# Surrogate-model predictions for possibly hypothetical materials (not calculations)

ML-r²SCAN+rVV10 run on amorphous Ge53Sn38Se9 oxide (remark: a learned potential made the glass) finished: Young's modulus = 69 GPa
ML-r²SCAN+rVV10 run on glassy AlBiOx (Al:Bi = 80:20) (remark: a learned potential made the glass) finished: Young's modulus = 120 GPa
ML-r²SCAN run on amorphous Fe68W18Sc14 (remark: a learned potential made the glass; the modulus is about 15% above a fully relaxed glass's) finished: Young's modulus = 126 GPa
ML-r²SCAN+rVV10 run on glassy Si₀.₆₈Nb₀.₂Sr₀.₁₂Ox (remark: a learned potential made the glass) finished: Young's modulus = 60 GPa